Compound, Space group, Case, Functional, Remark, Result
"amorphous SiTaYON (30.3 at.% Si, 3.9 at.% Ta, 1.4 at.% Y, 48.3 at.% O and 16.1 at.% N)", -, -, ML-DFT (r2SCAN), a learned potential made the glass, estimated gap with tail states 2.7 eV
MgRuGa, P4/nmm, (001) surface, ML-RPBE, -, adsorption energy of C by RPBE 3.4 eV
"Te2SO7(010) covered by CoPt(001), fit 3", -, -, ML-r²SCAN+rVV10, this method failed a lab check, work of separation 0.7 J/m²
RbPrSe2(0001) on Ca2ZnN2(001), -, -, ML-r²SCAN+rVV10 with HSE06 band edges, 4f levels left out, valence offset (film less substrate) 0.2 eV
CoCrB2O6, R-3, -, ML-r²SCAN+U, without LO-TO splitting, highest zone-center phonon 1243 cm⁻¹
AgNbO3/KTaO3 on BaHf0.25Sn0.75O3(001), -, -, an ML model of a dielectric-dependent hybrid+SOC, this method failed a lab check, hole barrier from the first layer into the second 0.6 eV
NiSc3B7, Cmcm, -, ML-DFT (r2SCAN), -, estimated band gap 0.0 eV
Fm-3m Au(111) on P-3m1 Ac2O3(0001), -, -, ML-r²SCAN+rVV10, this method failed a lab check, work of separation 0.9 J/m²
film of Pd(111) on CaWO4(112), -, -, ML-r²SCAN+rVV10 with HSE06 band edges, -, electron barrier 2.0 eV
SrSmCrO4, I4mm, -, ML-r²SCAN+U, without LO-TO splitting, highest zone-center phonon 672 cm⁻¹
Sr6TiO8, Fm-3m, -, ML-r²SCANh, without LO-TO splitting, highest zone-center phonon 552 cm⁻¹
BeTiN2, C2/m, "neutral N vacancy (VN), at the N-rich extreme", ML-DFT (r2SCAN), -, formation energy 2.6 eV
Cu4GeC3, Fm-3m, -, ML-DFT (r2SCAN), without LO-TO splitting, highest zone-center phonon 918 cm⁻¹
AuMo2Hf3, P4/mmm, -, ML-DFT (r2SCAN), -, formation energy -0.3 eV per atom
Pt2PdZnO6, Cmmm, N dopant on an O site (NO), ML-DD-RSH-CAM, further charges may be stable, transition level above valence band (0/-1) 1.1 eV
ZnAg2GeS4, Pc, temperature: 300, ML-r²SCAN+rVV10, -, mean lattice thermal conductivity with one isotope of each element at 300 K by the Boltzmann equation in r2SCAN 0.6 W/(m K)
SrAuZnGa2, I-4m2, "neutral Zn vacancy, Zn-rich", ML-DFT (r2SCAN), -, formation energy 1.0 eV
Sn3Ba2GeP4, C2/m, -, ML-DFT (r2SCAN), -, shear modulus 22 GPa
Fe2MgPbO6, R3, "neutral O vacancy (VO), at the O-rich extreme", ML-DFT (r2SCAN), -, formation energy 2.2 eV
"amorphous P–Te–Se (4 at.% P, 46 at.% Te and 50 at.% Se)", -, -, ML-r²SCAN+rVV10, a learned potential made the glass, density 5.0 g/cm³
Mo3IrLiO8, P63mc, -, ML-r²SCAN+U, -, formation energy -1.8 eV per atom
Au(001) on AlN(10−10) (wurtzite structure), -, -, ML-r²SCAN+rVV10, this method failed a lab check, work of separation 1.9 J/m²
HfSc2Cs2Se6, C2/m, at a temperature of 300 K, ML-r²SCAN+rVV10, -, isotopically pure lattice thermal conductivity 1.8 W/(m K)
La2Ti3O9, P21, "Ti and La on each other's sites, charge: 0", ML-DFT (r2SCAN), -, energy to exchange two nearby atoms 3.2 eV